Estimates, from a fitted model

Columns: ML-estimated thermal conductivity k [W/(cm K)]; ML-estimated volume modulus [GPa]; ML-estimated polycrystalline shear modulus [GPa]
As₂SiSr | 0.0355 51 24.3
ZnGa₂GeSe₆ | 0.0161 42.4 22.5
Be₀.₂₈Zn₀.₇₂Se | 0.054 72 33.7
CuFeBSe | 0.0369 104 47.0
Al₀.₉₅Ga₀.₀₅Sb | 0.229 57 30.7
Cu3NbS3.64Se0.36 | 0.0304 44.4 26.0
In₂Ni₃S₆ | 0.0231 70 30.9
AlS | 0.116 31.9 21.3
Co₄SiSn₂O₁₀ | 0.0316 147 58
TaGe₀.₀₇₉₇C₀.₉₁₆₃ | 0.263 318 191
Ca₀.₅Ba₀.₅F₂ | 0.0333 63 31.0
TlRh₃Se₃ [P6₃/m] | 0.052 85 33.5
Ca₀.₈Mg₀.₂CS₃ | 0.0166 37.5 16.3
FePdB | 0.146 200 72
NdCoSb | 0.0184 86 39.7
Ca0.84Sr0.16F2 | 0.0444 80 39.8